Estimates, from a fitted model

# ML-estimated band gap [eV]; ML-estimated total thermal conductivity [W/mK]
I4/m Rb1.54Cu1.1Ti6.9O16: 2.3, 2.3
Eu$_{0.92}$Ba$_{0.08}$HgGeSe$_{4}$: 2.1, 0.66
Sm$_{3}$Mn$_{2}$As$_{5}$Ru$_{3}$O$_{11}$: 1.9, 2.0
Li$_{1.5}$Ba$_{6}$Sn$_{5.5}$S$_{16}$: 2.2, 0.72
PrSI: 3.0, 0.9
In$_{2}$Te$_{2}$Se: 1.1, 0.9
Cs$_{5}$Ga$_{2}$O$_{4}$Cl$_{9}$: 3.6, 0.56
Ba$_{2}$AgAs$_{2}$S$_{8}$ (C2/m, no. 12): 2.2, 0.80
Cu$_{3}$(SeO$_{3}$)$_{3}$H$_{2}$O: 2.9, 2.1
CuInSiS3.7Se0.3: 2.5, 1.6
AgIn$_{0.9}$Sn$_{0.1}$O$_{2}$ (R$\bar{3}$m, no. 166): 3.0, 3.8
Cd0.05Zn0.95Sb2: 0.62, 2.7
Se$_{0.7}$S$_{0.3}$ (P3$_{1}$21, no. 152): 2.1, 1.5
Ca$_{0.5}$La$_{1.5}$CoO$_{4}$ (I4/mmm, no. 139): 1.8, 2.4
Cd$_{0.9}$Zn$_{0.1}$SiAs$_{2}$: 1.6, 3.8
LiZn0.85Cd0.15Sb: 0.9, 2.6
BiSb2S9: 1.5, 0.9
Ho2CuAs2C2O5: 2.3, 2.3
CsCu$_{2}$O$_{2}$: 1.9, 1.6
Hg0.9Cd0.1Te: 0.15, 0.9
RbSi5BO12: 7.6, 2.4
AlNiB$_{14}$: 1.6, 42
KB15: 0.58, 57
Rb$_{2}$HgS$_{2}$ (Pbam, no. 55): 3.1, 0.9
FeNdO$_{4}$Sr: 2.2, 3.6
Co$_{2}$SnHgS$_{4}$: 1.0, 2.2
Rb$_{4}$SnBr$_{6}$: 3.5, 0.39
BH2IO2NF3: 3.5, 1.1
KZnBiSe3: 1.4, 0.59
Na$_{5}$P(S$_{2}$Cl)$_{2}$: 3.6, 1.0
Cs$_{2}$Pr$_{2}$As$_{2}$S$_{7}$: 2.6, 0.70
Os0.4Pt0.6OF2: 1.0, 2.8